crystal & space group & theory & formation energy from the elements [eV per atom] \\
\hline
Na2TiPoO6 & #146 & ML-r2SCAN meta-GGA & -1.9 \\